the KTa0.25Nb0.75O3/LaSc0.5In0.5O3 heterojunction (substrate: PbHfO3(001)) was studied in an ML model of a dielectric-dependent hybrid + spin-orbit coupling (remark: this method failed a lab check), where its electron barrier from the first layer into the second equals 3.22 eV.
Within an ML model of a dielectric-dependent hybrid + spin-orbit coupling, the KNbO3/La0.5Bi0.5Al0.25Sc0.75O3 heterojunction (substrate: KTa0.25Nb0.75O3(001)) (remark: this method failed a lab check) is found to have an electron barrier from the first layer into the second of 1.63 eV.
the PbTiO3/AgNbO3 heterojunction (substrate: BiScO3(001)) was studied in an ML model of a dielectric-dependent hybrid + spin-orbit coupling (remark: this method failed a lab check), where its electron barrier from the first layer into the second equals -0.39 eV.
Within an ML model of a dielectric-dependent hybrid + spin-orbit coupling, the β-Ga2O3/β-Al1.5Ga0.5O3 heterojunction (substrate: β-Ga2O3(010)) (remark: this method failed a lab check) is found to have an electron barrier from the first layer into the second of 1.46 eV.
Within an ML model of a dielectric-dependent hybrid + spin-orbit coupling, the NaSbO3/LaAl0.5In0.5O3 heterojunction (substrate: LaAl0.75Ga0.25O3(001)) (remark: this method failed a lab check) is found to have an electron barrier from the first layer into the second of 3.35 eV.
the KTa0.5Nb0.5O3/KNbO3 heterojunction (substrate: La0.5Y0.5ScO3(001)) was studied in an ML model of a dielectric-dependent hybrid + spin-orbit coupling (remark: this method failed a lab check), where its electron barrier from the first layer into the second equals -0.29 eV.
Within an ML model of a dielectric-dependent hybrid + spin-orbit coupling, Sr0.5Ca0.5SnO3/LaAl0.5Sc0.5O3 on KTaO3(001) (remark: this method failed a lab check) is found to have an electron barrier from the first layer into the second of 2.33 eV.
Within an ML model of a dielectric-dependent hybrid + spin-orbit coupling, BaTi0.5Ge0.5O3/LaGa0.5Sc0.5O3 on BaTiO3(001) (remark: this method failed a lab check) is found to have an electron barrier from the first layer into the second of 2.22 eV.
Within an ML model of a dielectric-dependent hybrid + spin-orbit coupling, the β-Ga2O3/β-In0.5Fe1.5O3 heterojunction (substrate: β-Ga2O3(001)) (remark: this method failed a lab check) is found to have an electron barrier from the first layer into the second of -0.20 eV.
the SrSn0.25Ti0.75O3/Ba0.5Sr0.5ZrO3 heterojunction (substrate: GdScO3(001)) was studied in an ML model of a dielectric-dependent hybrid + spin-orbit coupling (remark: this method failed a lab check), where its electron barrier from the first layer into the second equals 1.35 eV.
Ba0.5Sr0.5HfO3/La0.5Y0.5ScO3 on K0.5Na0.5Ta0.25Nb0.75O3(001) was studied in an ML model of a dielectric-dependent hybrid + spin-orbit coupling (remark: this method failed a lab check), where its electron barrier from the first layer into the second equals 0.91 eV.
the KTa0.25Sb0.75O3/NaSbO3 heterojunction (substrate: PrScO3(001)) was studied in an ML model of a dielectric-dependent hybrid + spin-orbit coupling (remark: this method failed a lab check), where its electron barrier from the first layer into the second equals -0.24 eV.
Within an ML model of a dielectric-dependent hybrid + spin-orbit coupling, the KNbO3/LaAl0.5Sc0.5O3 heterojunction (substrate: KTaO3(001)) (remark: this method failed a lab check) is found to have an electron barrier from the first layer into the second of 3.32 eV.
Within an ML model of a dielectric-dependent hybrid + spin-orbit coupling, the β-Al0.25In0.25Ga1.5O3/β-Al0.75In0.5Ga0.75O3 heterojunction (substrate: β-Al0.5Ga1.5O3(−201)) (remark: this method failed a lab check) is found to have an electron barrier from the first layer into the second of 0.06 eV.
Within an ML model of a dielectric-dependent hybrid + spin-orbit coupling, the LaSc0.75Y0.25O3/SrZr0.25Ti0.75O3 heterojunction (substrate: Ba0.5Pb0.5Zr0.5Ge0.5O3(001)) (remark: this method failed a lab check) is found to have an electron barrier from the first layer into the second of -2.64 eV.
Within an ML model of a dielectric-dependent hybrid + spin-orbit coupling, β-Al1.25In0.25Ga0.5O3/β-Al1.5In0.25Ga0.25O3 on β-Ga2O3(001) (remark: this method failed a lab check) is found to have an electron barrier from the first layer into the second of 0.21 eV.